Estimated by a model fitted to DFT

formula; functional; ideal work of separation [J/m2]
Nd2O2S (0001)/ZnO (10-10) interface; surrogate r²SCAN+rVV10; 1.18
MoP2 (111)/Pt (100) interface; surrogate r²SCAN+rVV10; 3.87
KMgF3 (100)/AlGaAs2 (100) [zincblende (110)] interface; surrogate r²SCAN+rVV10; 0.45
V8N (110)/Na (100) interface; surrogate r²SCAN+rVV10; 1.28
R-3c Zr3O(0001) on Pm-3m NbIr3(111); surrogate r²SCAN+rVV10; 5.34
Ba3MgNb2O9 (11-20)/SrGd2O4 (001) interface; surrogate r²SCAN+rVV10; 2.09
ZrTe2 (0001)/PtGe (011) interface; surrogate r²SCAN+rVV10; 0.53
Pm-3m RbGeI3(100) on I-4 Cu2ZnSnSe4(001); surrogate r²SCAN+rVV10; 0.4